ML estimates for real and hypothetical materials.

ML-r2SCAN shifted to the HSE06 gap run on Mg4SnGe [R-3m] finished: refractive index at 589 nm = 4.94
ML-r2SCAN shifted to the HSE06 gap run on tetragonal SiGe₃C₄ [I4mm] finished: refractive index at 589 nm = 2.80
ML-r2SCAN shifted to the HSE06 gap run on trigonal As₂O₃ [P-3m1] finished: refractive index at 589 nm = 2.01
ML-r2SCAN+rVV10 shifted to the HSE06 gap run on monoclinic Te₂O₂F₂ [C2] finished: refractive index at 589 nm = 2.52
ML-r2SCAN shifted to the HSE06 gap run on trigonal Ra₅Yb₈Zn₄O₂₁ [P-3] finished: refractive index at 589 nm = 1.91
ML-r2SCAN+rVV10 shifted to the HSE06 gap run on C6H8ZnN10Te2 [P21/c] finished: refractive index at 589 nm = 1.99
ML-r2SCAN shifted to the HSE06 gap run on triclinic La₂CaRhO₆ [P-1] finished: refractive index at 589 nm = 2.18
ML-r2SCAN shifted to the HSE06 gap run on orthorhombic SrCaCuF₆ [Imma] finished: refractive index at 589 nm = 1.44
ML-r2SCAN shifted to the HSE06 gap run on cubic K₂Pb₂O₃ [I2₁3] finished: refractive index at 589 nm = 2.33
ML-r2SCAN shifted to the HSE06 gap run on monoclinic CaHf₇Te₁₀Se₅ [P2₁/c] finished: refractive index at 589 nm = 4.08
ML-r2SCAN+rVV10 shifted to the HSE06 gap run on monoclinic CsCrP₂TeSe₆ [C2] finished: refractive index at 589 nm = 2.97
ML-r2SCAN+rVV10 shifted to the HSE06 gap run on orthorhombic Ag₂HgCl₄ [Fdd2] finished: refractive index at 589 nm = 2.08
ML-r2SCAN+rVV10 shifted to the HSE06 gap run on monoclinic Tl₃ULa₂Te₆ [C2/m] finished: refractive index at 589 nm = 3.31
ML-r2SCAN shifted to the HSE06 gap + SOC run on rhombohedral KCuI₂ [R-3m] finished: refractive index at 589 nm = 1.84
ML-r2SCAN shifted to the HSE06 gap run on Pb4Y3LaO14 [R-3m] finished: refractive index at 589 nm = 2.24
ML-r2SCAN+rVV10 shifted to the HSE06 gap run on monoclinic SnPd₂S₆ [C2/c] finished: refractive index at 589 nm = 4.10
ML-r2SCAN+rVV10 shifted to the HSE06 gap run on orthorhombic C₃H₅LiN₂O₅ [Pnnm] finished: refractive index at 589 nm = 1.60
ML-r2SCAN+rVV10 shifted to the HSE06 gap run on orthorhombic POI₃ [Pnma] finished: refractive index at 589 nm = 2.33
ML-r2SCAN shifted to the HSE06 gap run on orthorhombic Na₃LiMgPd₃F₁₂ [Pbam] finished: refractive index at 589 nm = 1.63
ML-r2SCAN+rVV10 shifted to the HSE06 gap run on triclinic C₁₈H₁₇BrO₂S [P-1] finished: refractive index at 589 nm = 1.86
ML-r2SCAN+U shifted to the HSE06 gap run on Sr3Cr2WO9 [P63/mmc] finished: refractive index at 589 nm = 2.30
ML-r2SCAN+rVV10 shifted to the HSE06 gap run on rhombohedral NbTl₆Cd₃O₇F₃ [R-3] finished: refractive index at 589 nm = 2.53
ML-r2SCAN+rVV10 shifted to the HSE06 gap run on Ac2ZnO2(SO4) [P-1] finished: refractive index at 589 nm = 2.00
ML-r2SCAN shifted to the HSE06 gap + SOC run on monoclinic C₄H₁₄I₆N₂Sr [P2₁/c] finished: refractive index at 589 nm = 2.03